Output of a DFT surrogate:

NbLaO$_{4}$(100) surface in Cmcm by ML-r2SCAN => ionization potential 6.3 eV
SrO$_{2}$(110) surface in Immm by ML-r2SCAN => ionization potential 4.0 eV
Cs2MgZr2Mo3O15 in Cmcm, (110) surface by ML-PBEsol => ionization potential 6.2 eV
LiGaS2 in P-4m2, (001) surface by ML-r²SCAN+rVV10 => ionization potential 4.7 eV
Sc2Te2Se in P-3m1, (01-11) surface by ML-r2SCAN => ionization potential 5.2 eV
CuTiTeO5 in P21/c, (100) surface by ML-r²SCAN+rVV10 => ionization potential 6.1 eV
Cd2SnSe4 in Pnma, (100) surface by ML-r2SCAN => ionization potential 6.1 eV
GeW2O8 in C2/c, (100) surface by ML-r2SCAN => ionization potential 9.1 eV
MgSrSi$_{2}$O$_{6}$(001) surface in C2/c by ML-r²SCAN+rVV10 => ionization potential 6.3 eV
In$_{2}$Zr$_{3}$O$_{12}$B$_{2}$(0001) surface in R-3 by ML-r2SCAN => ionization potential 7.1 eV
Ga$_{2}$SnTe$_{4}$(010) surface in Pc by ML-r²SCAN+rVV10 => ionization potential 5.1 eV
P$_{2}$N$_{2}$(001) surface in P2$_{1}$/c by ML-r²SCAN+rVV10 => ionization potential 6.2 eV
AlCaSrF$_{7}$(001) surface in P2/c by ML-r2SCAN => ionization potential 8.0 eV
Sn$_{5}$Y$_{3}$Ba$_{3}$NaO$_{18}$(10-1) surface in P2$_{1}$/m by ML-r2SCAN => ionization potential 5.1 eV
CsSe$_{4}$(001) surface in P2$_{1}$/c by ML-r²SCAN+rVV10 => ionization potential 4.2 eV
TeS$_{2}$(100) surface in C2 by ML-r2SCAN => ionization potential 5.6 eV
Hg$_{3}$Ag$_{3}$ThTeAs$_{3}$S$_{10}$(0001) surface in R3m by ML-r2SCAN => ionization potential 5.3 eV
orthorhombic SiSeF2(010) in #33 by ML-r2SCAN => ionization potential 7.6 eV
Mg3Te2Se in R-3m, (0001) surface by ML-r2SCAN => ionization potential 5.7 eV
CsSbO$_{3}$(0001) surface in P6$_{3}$22 by ML-r²SCAN+rVV10 => ionization potential 3.9 eV
GaTi$_{5}$Ba$_{6}$KO$_{18}$(100) surface in P222 by ML-r2SCAN => ionization potential 4.8 eV
KSm(CO3)2 in Pmc21, (012) surface by ML-r2SCAN (remark: 4f levels left out) => ionization potential 5.6 eV
Na2Se in Pnma, (011) surface by ML-r²SCAN+rVV10 => ionization potential 3.8 eV
Rb$_{2}$Sb$_{4}$S$_{7}$(2-10) surface in P-1 by ML-r²SCAN+rVV10 => ionization potential 4.8 eV